an ML model of the study of a defect (r2SCAN, against HSE06's band edges) predicts that Re_{Mo} in molybdenum oxide MoO₃ [Pnma] (remark: further charges may be stable) has a formation energy of the defect with the Fermi level at mid-gap, under growth conditions that favour it of 0.32 eV.
ML-r2SCAN with HSE06 band edges gives F_{O} in barium copper calcium oxide Ba₉Cu₂Ca₄O₁₄ [C2/m] (optimal growth conditions for forming the defect) (remark: further charges may be stable) a formation energy with the Fermi level at midgap of 0.58 eV.
an ML model of the study of a defect (r2SCAN+rVV10, against HSE06's band edges) predicts that O_{S} in MoSeS [P3̄m1] (remark: further charges may be stable) has a formation energy of the defect with the Fermi level at mid-gap, under growth conditions that favour it of 0.73 eV.
ML-r2SCAN with HSE06 band edges gives Hᵢ in zinc sulfide ZnS [R3m] (optimal growth conditions for forming the defect) (remark: further charges may be stable) a formation energy with the Fermi level at midgap of 2.16 eV.
ML-r2SCAN with HSE06 band edges gives Hᵢ in lead indium sulfide PbIn₂S₄ [Cmcm] (optimal growth conditions for forming the defect) (remark: further charges may be stable) a formation energy with the Fermi level at midgap of 0.69 eV.
ML-r2SCAN+rVV10 with HSE06 band edges predicts that v_{Se} in magnesium aluminum selenide MgAl₂Se₄ [Fd3̄m] (optimal growth conditions for forming the defect) (remark: further charges may be stable) has a formation energy with the Fermi level at midgap of 1.27 eV.
ML-r2SCAN with HSE06 band edges predicts that Sb_{Te} in Be₅Te₃Se₂ [I4̄m2] (optimal growth conditions for forming the defect) (remark: further charges may be stable) has a formation energy with the Fermi level at midgap of 0.58 eV.
ML-r2SCAN+rVV10 with HSE06 band edges gives Li_{Cd} in Cd₄TeSe₃ [R3m] (optimal growth conditions for forming the defect) (remark: further charges may be stable) a formation energy with the Fermi level at midgap of 0.24 eV.
an ML model of the study of a defect (r2SCAN, against HSE06's band edges, with one trapped carrier's self-interaction removed) predicts that interstitial Li in ZrO2 [Pca21] (remark: further charges may be stable) has a formation energy of the defect with the Fermi level at mid-gap, under growth conditions that favour it of -0.11 eV.
ML-r2SCAN with HSE06 band edges predicts that Cl on N's site in KOsONCl5 [P21/m] (in the growth that favours it most) (remark: further charges may be stable) has a formation energy with the Fermi level at midgap of 1.68 eV.
an ML model of the study of a defect (r2SCAN, against HSE06's band edges) predicts that Zn on Sb's site in La3Sb5O12 [I-43m] (remark: further charges may be stable) has a formation energy of the defect with the Fermi level at mid-gap, under growth conditions that favour it of 1.21 eV.
ML-r2SCAN with HSE06 band edges predicts that F vacancy in Ca3AcF9 [Pnma] (in the growth that favours it most) (remark: further charges may be stable) has a formation energy with the Fermi level at midgap of -1.80 eV.
ML-r2SCAN with HSE06 band edges gives Hᵢ in GeO₂ [P3₁21] (optimal growth conditions for forming the defect) (remark: further charges may be stable) a formation energy with the Fermi level at midgap of 0.04 eV.
ML-r2SCAN with HSE06 band edges predicts that Al on Ru's site in SrRuO3 [P212121] (in the growth that favours it most) (remark: further charges may be stable) has a formation energy with the Fermi level at midgap of 0.79 eV.
ML-r2SCAN with HSE06 band edges predicts that Li on Zn's site in BaZnO2 [P3121] (in the growth that favours it most) (remark: further charges may be stable) has a formation energy with the Fermi level at midgap of -0.09 eV.
an ML model of the study of a defect (r2SCAN+rVV10, against HSE06's band edges) predicts that Co on Ga's site in LiGaTeS [Cc] (remark: further charges may be stable) has a formation energy of the defect with the Fermi level at mid-gap, under growth conditions that favour it of 0.63 eV.
an ML model of the study of a defect (r2SCAN+rVV10, against HSE06's band edges) gives Se_{Br} in rubidium cadmium bromide RbCdBr₃ [Pnma] (remark: further charges may be stable) a formation energy of the defect with the Fermi level at mid-gap, under growth conditions that favour it of 0.74 eV.
ML-r2SCAN with HSE06 band edges gives Se vacancy in Ca2GeSe3 [P-3m1] (in the growth that favours it most) (remark: further charges may be stable) a formation energy with the Fermi level at midgap of 2.40 eV.
ML-r2SCAN with HSE06 band edges predicts that F_{S} in AgHg₂BS₄ [Pmn2₁] (optimal growth conditions for forming the defect) (remark: further charges may be stable) has a formation energy with the Fermi level at midgap of 0.51 eV.
ML-r2SCAN with HSE06 band edges predicts that K_{Ba} in barium titanium oxide BaTi₄O₉ [Pmmn] (optimal growth conditions for forming the defect) (remark: further charges may be stable) has a formation energy with the Fermi level at midgap of 0.28 eV.
ML-r2SCAN with HSE06 band edges predicts that Zn on Na's site in NaZnGaCuC4 [Cc] (in the growth that favours it most) (remark: further charges may be stable) has a formation energy with the Fermi level at midgap of 1.32 eV.
ML-r2SCAN with HSE06 band edges gives Cd vacancy in K2CdSn [Cmcm] (in the growth that favours it most) (remark: further charges may be stable) a formation energy with the Fermi level at midgap of 0.77 eV.
ML-r2SCAN with HSE06 band edges gives v_{Si} in Be₂SiO₄ [P4̄2m] (optimal growth conditions for forming the defect) (remark: further charges may be stable) a formation energy with the Fermi level at midgap of 5.55 eV.
ML-r2SCAN with HSE06 band edges predicts that Neᵢ in BaZnP₂O₇ [P1̄] (optimal growth conditions for forming the defect) (remark: further charges may be stable) has a formation energy with the Fermi level at midgap of 1.73 eV.